Q: What does ML-DFT (r2SCAN) give for NaZr3Ta6I2O3 (P6_3/mmc)?
A: The G is 48.3 GPa.

Task: estimate the ML-r²SCAN+rVV10 result for Ga5Bi8 (P-1).
Answer: G 10.3 GPa

Q: What does ML-r²SCAN+U give for ZnFeCrO4 (Imma)?
A: The G is 77 GPa.

Task: estimate the ML-DFT (r2SCAN) result for ZrTa2Cr3N3 (Cm).
Answer: G 152 GPa